Estimated by a model fitted to DFT

diamond cubic Si, Na_i-Si_i pair; ML-predicted HSE06 (remark: shallow levels aren't counted); CBM-referenced depth of ε(+1/0) 0.5 eV
zinc-blende InP, B on In's site next to a vacancy of P; estimated HSE06 (remark: shallow levels aren't counted); +3/+1 transition level relative to the CBM (downward) 0.98 eV
HfZrO4 [Pc], B on Hf's site next to F on O's site, an ordered alloy; estimated HSE06 (remark: shallow levels aren't counted); energy of the +1/0 transition below the conduction band bottom 4.7 eV
InGaZnO4 [P2/m], empty O lattice site next to one Na atom in place of a host In atom, an ordered alloy; surrogate HSE06 (remark: shallow levels aren't counted); CBM-referenced depth of ε(+1/0) 2.66 eV
HfSiO4 [I41/amd], complex of a single Cu interstitial and the B_Hf substitutional defect at nearest-neighbour separation; surrogate HSE06 (remark: shallow levels aren't counted); E_C − ε(-2/-3) 0.41 eV
rutile GeO2 [P42/mnm], Na on Ge's site next to Si on O's site; estimated HSE06 (remark: shallow levels aren't counted); +1/0 thermodynamic level below the CBM 1.32 eV
monoclinic ZrO2 [P21/c], Li_Zr-F_i pair; estimated HSE06 (remark: shallow levels aren't counted); -2/-4 level below the conduction band minimum 2.77 eV
zinc-blende BAs, extra F atom between lattice sites paired with W at a site normally held by B at nearest-neighbour distance; ML-HSE06 (remark: shallow levels aren't counted); transition level below conduction band (+1/0) 0.77 eV
zinc-blende ZnS, nearest-neighbour pair of In at a site normally held by Zn and one Ti atom in place of a host Zn atom; ML-estimated HSE06 (remark: shallow levels aren't counted); energy of the +2/+1 transition below the conduction band bottom 1.71 eV
rutile TiO2, Mg on Ti's site next to interstitial F; surrogate HSE06 (remark: shallow levels aren't counted); -1/-2 level below the conduction band minimum 2.57 eV
wurtzite BeO, single O vacancy and the Si_Be substitutional defect side by side; ML-HSE06 (remark: shallow levels aren't counted); ε(+2/+1) measured down from the conduction band edge 3.78 eV
tetragonal rutile SnO2, Cu on Sn's site next to interstitial F; ML-estimated HSE06 (remark: shallow levels aren't counted); transition level below conduction band (-1/-2) 1.38 eV
ZrSiO4 [I41/amd], P on Si's site next to W on Zr's site; ML-HSE06 (remark: shallow levels aren't counted); transition level below conduction band (-1/-2) 0.69 eV
bixbyite In2O3, complex of a V_O vacancy and a Na atom at an interstitial site; ML-estimated HSE06 (remark: shallow levels aren't counted); E_C − ε(+3/+2) 0.37 eV
polar orthorhombic HfO2 [Pca21], Se on the O sublattice next to the C-on-Hf substitution; ML-estimated HSE06 (remark: shallow levels aren't counted); E_C − ε(-5/-6) 0.14 eV
wurtzite AlN [P63mc], C_Al substitution paired with S substituting for N; surrogate HSE06 (remark: shallow levels aren't counted); depth of the +2/+1 level below the CBM 2.51 eV
4H-SiC, nearest-neighbor pair of a Sn atom occupying a C site and Sc at a Si site; ML-predicted HSE06 (remark: shallow levels aren't counted); ε(+1/0) measured down from the conduction band edge 2.18 eV
C [Fd-3m], nearest-neighbour pair of a vacancy left by a missing C atom and a single Li interstitial; surrogate HSE06 (remark: shallow levels aren't counted); +1/0 thermodynamic level below the CBM 4.51 eV
low quartz (SiO2), P_Si-Re_Si complex; ML-HSE06 (remark: shallow levels aren't counted); +3/+2 transition level relative to the CBM (downward) 7 eV
α-GaN, substitutional Hf on the Ga site and interstitial Co on neighbouring sites; estimated HSE06 (remark: shallow levels aren't counted); depth of the +2/+1 level below the CBM 0.12 eV
h-BN, Mg_B-V_B pair; ML-predicted HSE06 (remark: shallow levels aren't counted); distance of the +1/0 level below the conduction band 4.48 eV
rhombohedral LaAlO3, first-neighbour pair formed by Ga at a site normally held by La and substitutional Sc on the Al site; estimated HSE06 (remark: shallow levels aren't counted); depth of the +2/+1 level below the CBM 5.11 eV
bulk 2H-MoS2, nearest-neighbour configuration of a vacant S site and the Nb-on-Mo substitution; ML-HSE06 (remark: shallow levels aren't counted); E_C − ε(-1/-2) 0.1 eV
zinc-blende GaAs [F-43m], single Li atom replacing Ga directly beside one Mg atom in place of a host Ga atom; surrogate HSE06 (remark: shallow levels aren't counted); distance of the 0/-1 level below the conduction band 1.25 eV